MgZrAs$_{2}$O$_{8}$: ML-estimated static dielectric constant = 14.4
ML-estimated static permittivity of GdVTe$_{2}$O$_{8}$ at 300 K: 13
Table 1. Selected properties of Sr$_{2}$TbSbO$_{6}$. ML-estimated static permittivity: 18.7
BaTi$_{0.3}$Sn$_{0.7}$O$_{3}$? ML-estimated static dielectric constant is 25.3.
Parameter used for Li3WClO4 — ML-estimated low-frequency dielectric constant: 5.2
AsCl$_{5}$ (RT): ML-estimated static dielectric constant = 4.05
CoNi$_{0.85}$Pb$_{0.15}$O$_{2}$ is known to have a room-temperature ML-estimated static dielectric constant ε_s of 20.6.
Assume the ML-estimated static dielectric constant of tetragonal Sn$_{0.75}$Ge$_{0.25}$O$_{2}$ (space group P4$_{2}$/mnm) is 11.